Neural-network predictions for materials that may not exist

Ca2Au6Sn3 in P-62m
functional: ML-DFT-r2SCAN
plasma frequency: 3.94 eV

AcTb6Co4Ge7 in P1
functional: ML-DFT-r2SCAN
plasma frequency: 1.29 eV

tetragonal LaTiGaO in #129
functional: ML-DFT-r2SCAN
plasma frequency: 2.15 eV

tetragonal TiNiPd6 in #123
functional: ML-DFT-r2SCAN
plasma frequency: 3.62 eV

In2Zn in I4/mmm
functional: ML-DFT-r2SCAN
plasma frequency: 9.39 eV

monoclinic Sr12Y9Ti3Ag8 in #10
functional: ML-DFT-r2SCAN
plasma frequency: 1.36 eV

orthorhombic ErNiB4 in #55
functional: ML-DFT-r2SCAN
plasma frequency: 3.15 eV

trigonal ordered Sr0.5Ca0.5AuP in #164
functional: ML-DFT-r2SCAN
plasma frequency: 1.17 eV

monoclinic Mg14Zn4Cu3Pd in #12
functional: ML-DFT-r2SCAN
plasma frequency: 5.26 eV

monoclinic CaMg14TiNi12Ir2 in #8
functional: ML-DFT-r2SCAN
plasma frequency: 2.82 eV

tetragonal Zr3VFe4 in #123
functional: ML-DFT-r2SCAN
plasma frequency: 4.04 eV

hexagonal ScRhBi in #189
functional: ML-DFT-r2SCAN
plasma frequency: 2.57 eV